Estimated by a model fitted to DFT

We ran ML-predicted r2SCAN on C migration by the interstitial mechanism in YOF (R-3m) (rhombohedral, charge +2) and found that its migration barrier is 1.31 eV.
We ran ML-predicted HSE06 on W substituting for Zr directly beside one La atom in place of a host Zr atom in monoclinic ZrO2 (P21/c) (remark: shallow levels aren't counted) and found that its -1/-2 thermodynamic level below the CBM is 0.25 eV.
We ran ML-estimated HSE06 on a single N atom replacing B next to Si occupying one B site in h-BN (P63/mmc) and found that its pair binding energy (N_B(0) + Si_B(0) → N_B–Si_B(0)) is 1.08 eV.
When Mo on Hf's site next to a vacancy of O in HfO2 (Pca21) is calculated with estimated HSE06, the binding energy associated with Mo_Hf(0) + v_O(+2) → Mo_Hf–v_O(+2) is 0.42 eV.